# Output of a DFT surrogate for real and hypothetical materials (not calculations)

When the junction between Ba0.5Sr0.5Ti0.5Ge0.5O3 and SrGe0.75Hf0.25O3 grown on YInO3(001) is calculated with an ML model of a dielectric-dependent hybrid+SOC (remark: this method failed a lab check), the electron barrier from the first layer into the second is -0.12 eV.
We ran an ML model of a dielectric-dependent hybrid+SOC on the junction between SrSn0.25Zr0.75O3 and BaZrO3 grown on BaSnO3(001) (remark: this method failed a lab check) and found that its electron barrier from the first layer into the second is -0.79 eV.
When BaZr0.25Ti0.75O3/PbHfO3 on SrSnO3(001) is calculated with an ML model of a dielectric-dependent hybrid+SOC (remark: this method failed a lab check), the electron barrier from the first layer into the second is 0.72 eV.
We ran an ML model of a dielectric-dependent hybrid+SOC on the junction between β-AlGaO3 and β-Al0.5In0.25Ga1.25O3 grown on β-Al0.25In0.25Ga1.5O3(001) (remark: this method failed a lab check) and found that its electron barrier from the first layer into the second is -0.66 eV.
When the junction between β-Al1.5In0.25Ga0.25O3 and β-Al0.25In0.25Ga1.5O3 grown on β-Al0.75Ga1.25O3(010) is calculated with an ML model of a dielectric-dependent hybrid+SOC (remark: this method failed a lab check), the electron barrier from the first layer into the second is -1.01 eV.
We ran an ML model of a dielectric-dependent hybrid+SOC on the junction between β-Ga0.5Al1.5O3 and β-In0.5Al0.5GaO3 grown on β-Ga2O3(−201) (remark: this method failed a lab check) and found that its electron barrier from the first layer into the second is -1.12 eV.
When the junction between LaInO3 and YScO3 grown on SmScO3(001) is calculated with an ML model of a dielectric-dependent hybrid+SOC (remark: this method failed a lab check), the electron barrier from the first layer into the second is 1.48 eV.
When the junction between β-Ga0.75Al1.25O3 and β-Ga0.5Al1.5O3 grown on β-In0.25Ga1.75O3(−201) is calculated with an ML model of a dielectric-dependent hybrid+SOC (remark: this method failed a lab check), the electron barrier from the first layer into the second is 0.17 eV.